Values estimated by a neural network for possibly hypothetical materials (not first-principles results)

formula & space group & case & theory & remark & result \\
\hline
amorphous AsTeSe (atomic ratio As:Te:Se = 8:20:72) & - & - & ML-DFT (r2SCAN) & a learned potential made the glass & DC dielectric constant 14.5 \\
solid solution of germanium in nickel at a temperature of 850 K & - & - & ML-DFT (r2SCAN) & - & ΔG_seg (bulk → GB) -0.36 eV \\
Na2MgSiSe4 & I-42m & - & ML-DD-r2SCANH with spin-orbit coupling & - & predicted band-gap energy 3.87 eV \\
Ti8RuCu2S & C2/m & - & ML-HSE06+D3 & - & E_f -0.43 eV/atom \\
K2V(PO4)2 & C2/m & - & ML-hybrid DFT (HSE06) & - & ε_∞ 2.63 \\
amorphous SiSbSeS (atomic ratio Si:Sb:Se:S = 31:19:21:29) & - & - & ML-r2SCAN+D3 & a learned potential made the glass & formation energy per atom (ΔE_f) -0.33 eV/atom \\
Sr2Tb4Ga3SbS14 & Cc & - & ML-r2SCAN+rVV10 & - & mean κ_lat at 300 K with no phonon–isotope scattering (r2SCAN phonon BTE) 0.72 W/(m·K) \\
yttrium fluoride & P6_3cm & (11-20) slab, from the bulk band edges & ML-DFT (r2SCAN) & - & ionization potential 9.52 eV \\